Compound, Symmetry, Theory, Remark, Maximum zone-center phonon frequency (no LO-TO splitting) [cm^-1]
rhombohedral LaRbSe2, #166, ML-r²SCAN+rVV10, without LO-TO splitting, 168
ZrGa2SnO7, P1, ML-HSE06, without LO-TO splitting, 795
rhombohedral Al2MnO6Zr, #146, ML-r²SCAN+U, without LO-TO splitting, 737
rhombohedral Sb3Te6Y, #166, ML-r²SCAN+rVV10, without LO-TO splitting, 182
tetragonal CoCuSb, #129, ML-r2SCAN, without LO-TO splitting, 241
tetragonal KO2Tl, #141, ML-r2SCAN, without LO-TO splitting, 420
orthorhombic InO3Sc, #36, ML-r²SCAN+rVV10, without LO-TO splitting, 660
orthorhombic AsF7GeOZr, #40, ML-r²SCAN+rVV10, without LO-TO splitting, 876
orthorhombic Al5As2PSe3, #25, ML-r2SCAN, without LO-TO splitting, 451
monoclinic O2RaZn, #12, ML-r²SCANh, without LO-TO splitting, 655
monoclinic Ba3ClF12ISr4, #4, ML-r2SCAN, without LO-TO splitting, 379
Cs3Ca3InGa2S9, P21212, ML-r2SCAN, without LO-TO splitting, 379
Bi6IO12, P63/m, ML-r2SCAN, without LO-TO splitting, 648
rhombohedral AlMg2O6Sb, #148, ML-r2SCAN, without LO-TO splitting, 754
Na6Ni3MnSb2O12, P2, ML-r²SCAN+U, without LO-TO splitting, 622
triclinic F14HgOPtV2, #2, ML-r²SCAN+rVV10, without LO-TO splitting, 933
La2Mn3Be2GeN2O10, I-4m2, ML-r2SCAN, without LO-TO splitting, 997
orthorhombic Al4BaO7, #62, ML-r²SCAN+U, without LO-TO splitting, 983
hexagonal Cl6GaNa3, #176, ML-r²SCAN+rVV10, without LO-TO splitting, 319
monoclinic La10N10ScZr, #5, ML-r2SCAN, without LO-TO splitting, 476
triclinic Ba3Cr2O7, #2, ML-r²SCAN+U, without LO-TO splitting, 698
tetragonal americium oxybromide, #129, ML-r²SCAN+rVV10, without LO-TO splitting, 466
orthorhombic Ba6O22SeSr3, #42, ML-r²SCANh, without LO-TO splitting, 942
Ti4WSi3, I4/mcm, ML-r2SCAN, without LO-TO splitting, 456
LaGaP2, P-4m2, ML-B3LYP, without LO-TO splitting, 326
cubic AgCl6Cs2Tl, #225, ML-r²SCAN+rVV10, without LO-TO splitting, 267
hexagonal Ca4Co11La2Si7, #191, ML-r2SCAN, without LO-TO splitting, 422
Co2HfSnO6, Pba2, ML-r²SCAN+U, without LO-TO splitting, 716
tetragonal AgAs2Lu3Te2, #115, ML-r²SCAN+rVV10, without LO-TO splitting, 192
hexagonal Ba2Cs7P2Se12Y, #186, ML-r²SCAN+rVV10, without LO-TO splitting, 403
tetragonal Mo3Ru3Si4Ta4, #139, ML-r2SCAN, without LO-TO splitting, 396
Tl7AlSb8, P-43m, ML-r²SCAN+rVV10, without LO-TO splitting, 255